ML-r2SCAN with HSE06 band edges gives α-FeSi2 on 3C-SiC(110) (remark: this method failed a lab check) an electron barrier of 0.5 eV.
ML-HSEsol gives Ca3Al2As4 (No. 62) a static dielectric constant of 16.